Properties predicted by machine learning for known or invented materials (not simulated directly)

- melt-quenched amorphous Hf₆₀S₂₁Si₁₉: ML-r2SCAN+rVV10 (remark: a learned potential made the glass) ρ 11.03 g/cm^3
- melt-quenched amorphous Sn₀.₄₉Mg₀.₂₃Ga₀.₁₅In₀.₁₃O₁.₆₃: ML-r2SCAN+rVV10 (remark: a learned potential made the glass) ρ 5.90 g/cm^3
- melt-quenched amorphous Y₀.₆₃Si₀.₃₇OxNy (N/(N+O) = 0.3): ML-r2SCAN+rVV10 (remark: a learned potential made the glass) ρ 4.43 g/cm^3
- a-B₁₀Fe₇₄P₁₀Ta₆: ML-r²SCAN (remark: a learned potential made the glass) ρ 8.11 g/cm^3
- melt-quenched amorphous Hf₀.₅₇Te₀.₄₃O₂: ML-r2SCAN+rVV10 (remark: a learned potential made the glass) ρ 7.28 g/cm^3
- melt-quenched amorphous In₀.₇₉Zn₀.₁₁Si₀.₁O₁.₄₉₅: ML-r2SCAN+rVV10 (remark: a learned potential made the glass) ρ 6.36 g/cm^3
- amorphous As88Hf12 oxide: ML-r2SCAN+rVV10 (remark: a learned potential made the glass) ρ 4.57 g/cm^3
- a-Ca₆₅Co₁₆Ti₁₉: ML-r²SCAN (remark: a learned potential made the glass) ρ 2.25 g/cm^3
- melt-quenched amorphous Ge₀.₅₈Zn₀.₄₂O₁.₅₈: ML-r2SCAN+rVV10 (remark: a learned potential made the glass) ρ 4.73 g/cm^3
- amorphous Ni87Hf8Si5: ML-r²SCAN (remark: a learned potential made the glass) ρ 9.75 g/cm^3
- melt-quenched amorphous In₂₁Sb₁₃Se₅₈Si₈: ML-r2SCAN+rVV10 (remark: a learned potential made the glass) ρ 5.00 g/cm^3
- melt-quenched amorphous AlOxNy (N/(N+O) = 0.38): ML-r2SCAN+rVV10 (remark: a learned potential made the glass) ρ 3.09 g/cm^3